Predictions of a model fitted to DFT for known or invented materials:

| crystal | symmetry | system | method | WF [eV] |
|---|---|---|---|---|
| CoIr | Pmma | (101) surface | ML-DFT-r2SCAN | 4.85 |